| crystal | symmetry | system | method | remark | result |
|---|---|---|---|---|---|
| R-3c TeO3 (11-20)/Fm-3m PbSe (110) heterojunction | - | - | ML-r²SCAN+rVV10 with HSE06 band edges | - | valence-band edge of TeO3 above that of PbSe -3.35 eV |
| AlBa3N3 | P6_3/m, No. 176 | - | ML-HSE | - | predicted bandgap energy 1.03 eV |
| bilayer Ti2PTe2 | - | - | ML-r²SCAN+rVV10 | this method failed a lab check | work of separation W_sep 0.371 J/m^2 |
| IrRuB2(0001) slab | P-6m2, No. 187 | - | ML-r²SCAN | - | work function 4.86 eV |
| Na2Ce3Cl2 | R-3m, No. 166 | - | ML-r²SCAN | - | predicted bandgap energy 0.00 eV |
| amorphous Ho0.9Hf0.1O1.55 on GaN | - | - | ML-r²SCAN with hybrid band edges | a learned potential made the glass; this method failed a lab check; 4f levels left out | conduction band offset (CBO, Ho0.9Hf0.1O1.55 relative to GaN) 1.35 eV |
| SnPd4Sc(11-1) slab | C2/m, No. 12 | - | ML-r²SCAN | - | O adsorption energy (r2SCAN) -0.51 eV |
| Nb2BeO6 | C2/c, No. 15 | missing Nb atom, growth conditions giving the lowest defect formation energy | ML-r²SCAN with HSE06 band edges | further charges may be stable | ΔHf (EF = E_VBM + Eg/2) 5.70 eV |
| junction between La0.5Y0.5ScO3 and Ba0.5Sr0.5TiO3 grown on AgSbO3(001) | - | - | an ML model of a dielectric-dependent hybrid + spin-orbit coupling | this method failed a lab check | conduction-band edge of Ba0.5Sr0.5TiO3 above that of La0.5Y0.5ScO3 -2.79 eV |
| MoNaSi2O6 | C2/c, No. 15 | - | ML-r²SCAN+U | - | mh 9.9 mₑ |
| BeHfLiNaBr8 | P2_1/c, No. 14 | - | ML-r²SCAN+rVV10 | - | CBM effective mass 6.2 mₑ |
| Zn0.625Mg0.375S/Hg0.1875Zn0.8125S0.75Te0.25 on Si(110) | - | - | ML-HSE06 + spin-orbit coupling | this method failed a lab check | conduction-band edge of Hg0.1875Zn0.8125S0.75Te0.25 above that of Zn0.625Mg0.375S -0.60 eV |
| Ge2SeS3 | P2/c | - | ML-HSE06+D3 | - | predicted bandgap energy 2.19 eV |
| junction between GaAs0.0625Sb0.9375 and AlAs0.125Sb0.875 grown on GaAs0.125Sb0.875(001) | - | - | ML-HSE06 + spin-orbit coupling | this method failed a lab check | conduction-band edge of AlAs0.125Sb0.875 above that of GaAs0.0625Sb0.9375 0.39 eV |
| Bi2Se3 monolayer contacted by ZrSiS | - | - | ML-r²SCAN+rVV10 with HSE06 band edges | this method failed a lab check | Schottky barrier to the conduction band -0.51 eV |
| Sc4GeSe3(001) slab | I4/mmm, No. 139 | - | ML-r²SCAN | - | work function 3.18 eV |
| amorphous SiO2/HfO2 with an oxide layer of Th | - | - | ML-r²SCAN | a learned potential made the glass; this method failed a lab check; the HfO2 is largely crystalline | threshold voltage shift ΔVth -0.413 V |
| junction between In0.5625Al0.125Ga0.3125As and Hg0.125Zn0.25Cd0.3125Mg0.3125Se grown on GaAs(001) | - | - | ML-HSE06 + spin-orbit coupling | this method failed a lab check | conduction-band edge of Hg0.125Zn0.25Cd0.3125Mg0.3125Se above that of In0.5625Al0.125Ga0.3125As -0.01 eV |
| SrMg2P2O8(0001) slab | P-3, No. 147 | from the bulk band edges | ML-HSE | - | ionization potential 6.35 eV |
| a-NLuO3/4H-SiC heterojunction | - | - | ML-r²SCAN with hybrid band edges | a learned potential made the glass; this method failed a lab check | conduction band offset (CBO, NLuO3 relative to 4H-SiC) 0.29 eV |
| BeZn2MgS4 | I-42m, No. 121 | - | ML-HSE | - | predicted bandgap energy 4.12 eV |
| amorphous La73Si18Hf9 oxide | - | - | ML-r²SCAN | a learned potential made the glass | static dielectric constant 21.6 |
| scandium orthoniobate | P2/c, No. 13 | Mg replacing Sc | an ML model of the study of a defect (r²SCAN, against HSE06's band edges) | further charges may be stable | E_form (mid-gap Fermi level, growth conditions favoring the defect) 0.09 eV |
| K3IO5 | Cmcm, No. 63 | - | ML-r²SCANh | - | static dielectric constant κ 7.5 |